Estimates, from a fitted model

ML-estimated bulk modulus [GPa]:
BaAl2Te2S8 = 24.1
Mo3Ni2S8 = 81
Ta0.95Ca0.05Ge2 = 157
Y2CSn4N6 = 74
SrTi1.74Si0.26O5 = 144
Sr4V4H4CoN2O10 = 91
Au0.23Pd0.77Te2 = 63
Ga2BiAs2 = 55
TmSc3O6 = 179
Zr3TbB18 = 204
In0.86Bi0.14 = 38.8
Zn0.78Be0.22Te = 54
Ca0.9Co0.1Ta4O8 = 186
NiSrSi2O6 = 108
Fddd V2GeSe5 = 62
R-3 Cr2GeO4 = 128
Pr0.04Y1.96S3 = 78
Ni2Ga = 174
ZnH2MoO5 = 45.2
Al1.98Cr0.02Be3Si6O18 = 177
Ga7Cs7P8O34 = 34.4
LaGa0.98Fe0.02O3 = 174
P21/c Tl11NF8 = 24.8
CaZnSbF = 55
FeBi2Se4 = 34.8
P-1 GdNaSi3O8 = 79
Ce7Li3 = 18.6
Tl2HfS5 = 28.5
InH3 = 16.4
FeCrF5 = 72
Ba0.3Hg0.7Cr2Se4 = 72
CaF1.7Pd0.3 = 75